Within ML-HSE06 hybrid DFT, the (0 0 1) surface plane of Ra$_{2}$LaTaO$_{6}$ (C2/m, No. 12) (from the bulk band edges) is found to have an ionization potential (IP) of 3.55 eV.

silicon potassium sodium germanium oxide glass (K/(Si+K+Na+Ge) = 0.18, Na/(Si+K+Na+Ge) = 0.11, Ge/(Si+K+Na+Ge) = 0.09) was studied in ML-r2SCAN with HSE06's shift (remark: a learned potential made the glass; this method failed a lab check), where its estimated Tauc band gap equals 5.63 eV.

F-43m CdS(110) on P63/mmc GaS(0001) was studied in ML-r2SCAN+rVV10 (remark: this method failed a lab check), where its separation work equals 0.22 J/m².

Within ML-DFT (PBEsol), the (0001) surface plane of LaY$_{2}$Si$_{6}$ (P6/mmm, No. 191) is found to have a work function Φ of 4.08 eV.

Ti$_{2}$V$_{2}$W$_{3}$Zn (P4mm, No. 99) was studied in ML-r2SCAN meta-GGA, where its bulk modulus K equals 184 GPa.

Within ML-r2SCAN meta-GGA, KNpSnAsF$_{15}$ (P$\bar{1}$, No. 2) (at T = 300 K) is found to have a κ$_{L}$ (isotopically pure) of 0.63 W/m·K.

Within ML-r2SCAN meta-GGA, the (1 1 0) surface plane of α-PbO2-type calcium dichloride is found to have an ionization potential (IP) of 7.76 eV.

Within ML-r2SCAN meta-GGA, a neutral N-site vacancy in MoNbN$_{2}$ (P6$_{3}$/mmc, No. 194) (under nitrogen-rich conditions) is found to have an energy of formation of 1.63 eV.

Within ML-r2SCAN meta-GGA, tin strontium oxide glass (Sr/(Sn+Sr) = 0.47) (remark: a learned potential made the glass) is found to have a low-frequency dielectric constant of 13.5.

Within an ML model of a dielectric-dependent hybrid + spin-orbit coupling, the β-AlIn$_{0.25}$Ga$_{0.75}$O$_{3}$/β-Al$_{1.25}$In$_{0.5}$Ga$_{0.25}$O$_{3}$ heterojunction grown on β-Al$_{0.5}$Ga$_{1.5}$O$_{3}$(001) (remark: this method failed a lab check) is found to have a conduction band discontinuity ΔE$_{c}$ (positive if higher in β-Al$_{1.25}$In$_{0.5}$Ga$_{0.25}$O$_{3}$) of -0.13 eV.

Within ML-HSE06 + spin-orbit coupling, InAs0.875Sb0.125/In0.5Ga0.5As on GaSb(110) (remark: this method failed a lab check) is found to have a conduction band discontinuity ΔE$_{c}$ (positive if higher in In$_{0.5}$Ga$_{0.5}$As) of -0.13 eV.

Within an ML model of the study of a defect (r2SCAN, against HSE06's band edges), interstitial Na in BaSrH$_{2}$F$_{6}$ (C2/c, No. 15) (remark: further charges may be stable) is found to have a ΔH$_{f}$ of the defect at E$_{F}$ = E$_{VBM}$ + E$_{g}$/2 in its most favorable growth limit of 0.29 eV.

praseodymium orthogallate (P6$_{3}$cm, No. 185) was studied in ML-r2SCAN meta-GGA (remark: without LO-TO splitting), where its ω$_{max}$(Γ) equals 699 cm^-1.

Within ML-HSE06 hybrid DFT, Yb(H2AsO2)3 (C2/m) is found to have an estimated electronic band gap of 4.26 eV.

Within ML-r2SCAN+rVV10, amorphous Al52La48 oxynitride with 8% N (remark: a learned potential made the glass) is found to have a ρ of 4.93 g/cm³.

Within an ML model of the study of adsorption in HSE06+D4 (starting from r2SCAN+rVV10's structures), the (0 1 0) surface plane of K$_{2}$MgSnSe$_{4}$ (Pc, No. 7) is found to have a HSE06+D4 adsorption energy of sulfur of 0.38 eV.

Within ML-r2SCAN meta-GGA, amorphous SiO2/HfO2 with an oxide layer of 75% Ta and 25% Ac (remark: a learned potential made the glass; this method failed a lab check; the HfO2 is largely crystalline) is found to have a V$_{t}$ shift of -0.271 V.

La$_{4}$MgZrAlGa (P$\bar{1}$, No. 2) was studied in ML-r2SCAN meta-GGA, where its elastic shear modulus equals 22.6 GPa.

Within ML-r2SCAN meta-GGA, Fe$_{5}$Pd (Cmmm, No. 65) is found to have a free-carrier plasma frequency of 6.18 eV.

An As substitutional on O in TaSbO$_{4}$ (Cc, No. 9) was studied in an ML model of the study of a defect (r2SCAN, against HSE06's band edges) (remark: further charges may be stable), where its ΔH$_{f}$ of the defect at E$_{F}$ = E$_{VBM}$ + E$_{g}$/2 in its most favorable growth limit equals 3.21 eV.

The (001) surface of Ca3Sc3Ta10BiP (I4/mmm) was studied in ML-r2SCAN+rVV10, where its work function Φ equals 2.65 eV.

the AlGaAs (Al fraction 0.4375)/GaAsP (P fraction 0.0625) heterojunction grown on GaAs(001) was studied in ML-HSE06 + spin-orbit coupling (remark: this method failed a lab check), where its valence band discontinuity ΔE$_{v}$ (positive if higher in Al$_{0.4375}$Ga$_{0.5625}$As) equals -0.24 eV.

Within ML-r2SCAN meta-GGA, the (0 1 0) surface plane of Hf$_{2}$TiP (P2$_{1}$/m, No. 11) is found to have a work function Φ of 3.69 eV.

Sc10NbGe (Cmmm) was studied in ML-r2SCAN meta-GGA, where its elastic shear modulus equals 33.4 GPa.

amorphous Ga43Ti26B16Ni15 oxide was studied in ML-r2SCAN with HSE06's shift (remark: a learned potential made the glass; this method failed a lab check), where its estimated Tauc band gap equals 4.28 eV.

Within ML-r2SCAN meta-GGA, La$_{5}$Ge$_{5}$Cu$_{2}$ (C2/m, No. 12) is found to have a bulk modulus K of 70 GPa.

hafnium tantalum boron oxide glass (Ta/(Hf+Ta+B) = 0.3, B/(Hf+Ta+B) = 0.23) was studied in ML-r2SCAN+rVV10 (remark: a learned potential made the glass), where its formation energy relative to the pure elements equals -3.24 eV per atom.

Within ML-r2SCAN+rVV10 with HSE06 band edges, SiSe$_{2}$(010) (Ibam)/La$_{2}$O$_{3}$(0001) (P$\bar{3}$m1) is found to have a valence band discontinuity ΔE$_{v}$ (positive if higher in SiSe$_{2}$) of -0.17 eV.

the Mg(10$\bar{1}$0)/α-In$_{2}$Se$_{3}$ monolayer (tetrahedral In down) contact was studied in ML-r2SCAN+rVV10 with HSE06 band edges (remark: this method failed a lab check), where its φ$_{Bn}$ equals 0.01 eV.

The (1 1 4) surface plane of Ge$_{2}$ZrCu (I4/mmm, No. 139) was studied in ML-r2SCAN meta-GGA, where its work function Φ equals 4.34 eV.

Within ML-r2SCAN meta-GGA, Mn–Hf–As glass (33 at.% Mn, 21 at.% Hf and 46 at.% As) (remark: a learned potential made the glass) is found to have a low-frequency dielectric constant of 18.3.

Within ML-HSE06 hybrid DFT, KOH (Cmc21) is found to have an ion-clamped dielectric constant of 2.29.